Surrogate-model predictions

compound, space group, case, method, remark, result
bulk 2H-MoS2, -, nearest-neighbor pair of a N interstitial and La in place of one Mo atom, ML-predicted HSE06, -, energy gain upon La_Mo(0) + N_i(+1) → La_Mo–N_i(+1) 0.87 eV
alpha-Al2O3, R-3c, one C atom in place of a host Al atom directly beside K occupying one Al site, ML-HSE06, -, pair binding energy for a Fermi level at mid-gap 2.17 eV
4H-SiC, -, carbon at a silicon site next to platinum substituting for carbon, ML-estimated HSE06, shallow levels aren't counted, transition level above valence band (0/-1) 2.35 eV
In2O3, -, "diffusing Ni interstitials, q = +3, bixbyite", ML-HSE06, -, migration barrier 1.02 eV
monoclinic HfO2, -, W substituting for Hf directly beside Mo at a site normally held by Hf, estimated HSE06, -, neutral complex dissociation energy 0.05 eV
sinoite (Si2N2O), -, nearest-neighbor pair of Ge substituting for Si and Ba in place of one Si atom, ML-estimated HSE06, -, neutral complex dissociation energy 0.45 eV
monoclinic ZrO2, P21/c, one In atom in place of a host Zr atom with a single W atom replacing Zr as its nearest neighbour, surrogate HSE06, shallow levels aren't counted, +2/+1 transition level relative to the CBM (downward) 4.96 eV
2H-AlN, -, Y replacing an Al atom next to a Co interstitial, estimated HSE06, shallow levels aren't counted, +2/+1 thermodynamic level (from VBM) 1.66 eV